Estimates, from a fitted model

Columns: ML-estimated unit-cell parameter a [Å]; ML-estimated thermal expansion coefficient [10⁻⁶/K]; ML-estimated Debye temperature [K]; ML-estimated thermal conductivity [W/m·K]; ML-estimated ΔH_f [eV per atom]
Fe0.87Co0.13Sb2O4 (P42/mbc, no. 135) is 8.86, 9.4, 260, 2.36, -1.47
Mo4.7Re0.3Si3 (I4/mcm, no. 140) is 10.13, 8.0, 528, 13.8, -0.38
ZnAlPr (P63/mmc, no. 194) is 4.913, 13.1, 304, 11.3, -0.48
I41/amd LuMnO4 is 7.01, 5.9, 401, 5.1, -2.57
Os2LiTl3O9 (P63/mmc, no. 194) is 5.960, 23.7, 186, 1.17, -1.16
Zn3Ca3S2O12 (I4132, no. 214) is 9.14, 11.5, 402, 1.71, -2.35
R-3m LaNi2P0.03Si0.97 is 4.284, 11.2, 264, 15.5, -0.64
Mn0.12Ni0.88PtF6 (Fm-3m, no. 225) is 5.612, 13.8, 296, 3.34, -1.78
HgRb3Br5 (I4/mcm, no. 140) is 10.34, 37.1, 109, 0.474, -1.56
NbRbSi3S9 (P-6c2, no. 188) is 8.70, 13.4, 254, 1.06, -0.98
P4/nbm K2BaV4O12 is 9.91, 14.0, 307, 1.50, -2.57
SrSb2W2 (P4/nmm, no. 129) is 4.281, 12.2, 207, 11.1, -0.25
P63/m Ni5V3BrO12 is 9.26, 10.1, 480, 3.88, -1.83
Ga5Eu2Cl21 (P41212, no. 92) is 9.47, 20.5, 167, 1.01, -1.71
ZrSiO (P4/nmm, no. 129) is 3.433, 8.6, 613, 22.8, -2.10
NRh2W3 (P4132, no. 213) is 6.200, 7.2, 345, 9.7, -0.20